Estimated by a model fitted to DFT

1. monoclinic HfO2, selenium-boron pair (SeO–BHf): estimated hybrid DFT (HSE06) binding energy (positive if they attract) (Fermi level at mid-gap) 2.08 eV